Predictions of a model fitted to DFT for materials that may not exist (not simulated directly).

Q: What does ML-DFT-r2SCAN give for ZnGa (P213) (remark: without LO-TO splitting)?
A: The top zone-centre optical mode is 198 cm^-1.

Task: estimate the ML-DFT-r2SCAN result for GaIr<sub>4</sub>Ge<sub>4</sub> (P-4c2) (remark: without LO-TO splitting).
Answer: top zone-centre optical mode 289 cm^-1

Q: What does ML-DFT-r2SCAN give for Zn<sub>8</sub>Rh<sub>3</sub>Ca (P-1) (remark: without LO-TO splitting)?
A: The top zone-centre optical mode is 258 cm^-1.

Task: estimate the ML-PBE0 result for ZrAl<sub>2</sub>O<sub>5</sub> (Cmcm) (remark: without LO-TO splitting).
Answer: top zone-centre optical mode 871 cm^-1

Task: estimate the ML-r2SCAN+rVV10 result for Ba<sub>3</sub>P<sub>2</sub>O<sub>2</sub>S<sub>6</sub> (P-3m1) (remark: without LO-TO splitting).
Answer: top zone-centre optical mode 1043 cm^-1

Q: What does ML-DFT-r2SCAN give for Ga<sub>6</sub>BaO<sub>10</sub> (Cm) (remark: without LO-TO splitting)?
A: The top zone-centre optical mode is 817 cm^-1.

Q: What does ML-DFT-r2SCAN give for Ga<sub>2</sub>Co<sub>3</sub>Sn<sub>4</sub>GeBi<sub>2</sub> (P4mm) (remark: without LO-TO splitting)?
A: The top zone-centre optical mode is 253 cm^-1.

Q: What does ML-r2SCAN+U give for Mo<sub>3</sub>Ni<sub>2</sub>O<sub>8</sub> (P6<sub>3</sub>mc) (remark: without LO-TO splitting)?
A: The top zone-centre optical mode is 805 cm^-1.